Estimates from a network trained on simulations (not first-principles results)

Formula & Symmetry & System & Method & Remark & Result \\
\hline
PbMnF₇ & Imma & - & ML-r2SCAN+U & - & volume 16 Å3/atom \\
Re(0001) on an YAlO₃(010) substrate & - & - & ML-r2SCAN+rVV10 & - & equilibrium interfacial distance d_0 1.9 Å \\
Co3Pt & P63/mmc & - & ML-DFT-r2SCAN & - & minimum plasma frequency 5.4 eV \\
Zn₅Cu₂Ba & Immm & - & ML-DFT-r2SCAN & - & reflectivity at 450 nm 69 % \\
CeK₉Te₆ & I4/m & - & ML-r2SCAN+rVV10 & - & net magnetization 0.02 T \\
silicon arsenide (SiAs) & C2/m & - & ML-r2SCAN+rVV10 and r2SCAN & - & α_e 0.07 \\
GaTi₈Si₂ & C2/m & - & ML-DFT-r2SCAN & - & reflectivity at 650 nm 54 % \\
Sn₄CuPtLa₂ & Amm2 & - & ML-DFT-r2SCAN & - & maximum plasma frequency 3.5 eV \\
SmKO₂ & R3̄m & - & ML-r2SCAN shifted to the HSE06 gap & - & n(E ⊥ c) at 589 nm 1.9 \\
Pt₄Pd₈HfCa₂ & C2/m & - & ML-DFT-r2SCAN & - & figure of merit ρ_0λ 18 ×10⁻¹⁶ Ω m² \\
V₈Ti₃MnN₆ & Cm & - & ML-DFT-r2SCAN & - & density 5.9 g/cm3 \\
HgAg₂SiSeS₃ & Cm & - & ML-r2SCAN+rVV10 & - & volume 23 Å3/atom \\
Zn(0001) on a ZnWO₄(010) substrate & - & - & ML-r2SCAN+rVV10 & - & equilibrium interfacial distance d_0 2.5 Å \\
Sn₂InNb₄S & P6̄m2 & - & ML-DFT-r2SCAN & - & reflectivity at 550 nm 50 % \\
MnSbF₅ & Cc & - & ML-DFT-r2SCAN & - & c-axis electron effective mass 1.0 m_e \\
Ca7Bi4Sb & P3m1 & - & ML-r2SCAN+rVV10 & - & ε_2^inter(5 eV) 7.3 \\
CaCo5P & P4/mmm & - & ML-DFT-r2SCAN & - & θ_Debye 405 K \\
Y3Pd3Zn2Ga & P-62m & - & ML-DFT-r2SCAN & - & ε_2^inter(1.25 eV) 25 \\
film of ZrAl₃(001) [I4/mmm] on Ti₅Si₄(101) [P4₁2₁2] & - & - & ML-r2SCAN+rVV10 & - & CPD -0.2 eV \\
HgAg₂SiSe₄ & Pc & vacant Se site (Va_Se), in the growth regime where the defect forms most readily & ML-r2SCAN+rVV10 with HSE06 band edges & further charges may be stable & E_form at the VBM (q = -1) 2.5 eV \\
Al₀.₅₆₂₅Ga₀.₄₃₇₅As₀.₉₃₇₅Sb₀.₀₆₂₅/InₓGa₁₋ₓSb (x = 0.1875) heterojunction, coherently strained to (001)-oriented In₀.₂₅Al₀.₇₅As & - & - & ML-HSE06 + spin-orbit coupling & - & estimated bandgap of Al₀.₅₆₂₅Ga₀.₄₃₇₅As₀.₉₃₇₅Sb₀.₀₆₂₅ 1.7 eV \\
wadeite-type SnRb₂Si₃O₉ & - & - & ML-r2SCAN + spin-orbit coupling & - & r²SCAN bandgap including SOC 4.9 eV \\
IrPdScO₆ & Pmm2 & - & ML-DFT-r2SCAN & - & magnon bandwidth 79 meV \\
Ga₂MnY₆ & P6̄2m & - & ML-DFT-r2SCAN & - & bulk modulus (K) 54 GPa \\